{"compound": "Ga6Sc2Y4Ca3", "space_group": "Amm2", "method": "ML-DFT-r2SCAN", "elastic constant (C13) [GPa]": 34}
{"compound": "LaRh3Sb", "space_group": "Cmcm", "method": "ML-DFT-r2SCAN", "resistivity times mean free path along best axis [×10⁻¹⁶ Ω m²]": 16.9}